Surrogate-model predictions

ML-predicted r²SCAN+rVV10 predicts that R-3m Pt2Te3(0001) on I-42m Ag2BaGeS4(100) (remark: this method failed a lab check: work of separation) has a work of separation of 0.31 J/m².